Estimated by a model fitted to DFT

With estimated r2SCAN+rVV10, we obtain for rhombohedral NaHoS2 (10-14) deposited on tetragonal AlGaAs2 (100) [zincblende (110)] a work of separation W_sep of 0.7 J m-2.

Calculations on cubic SmRh (100) deposited on rhombohedral KHoS2 (10-14) with estimated r2SCAN+rVV10 (remark: this method failed a lab check: work of separation) yield a work of separation W_sep of 1.6 J m-2.

Calculations on P63/mmc Ti2InN(0001) on P-6m2 WC(10-11) with estimated r2SCAN+rVV10 yield a work of separation W_sep of 5.2 J m-2.

With estimated r2SCAN+rVV10, we obtain for hexagonal Zr3Al3C5 (0001) deposited on rhombohedral Ni3Se2 (10-11) a work of separation W_sep of 2 J m-2.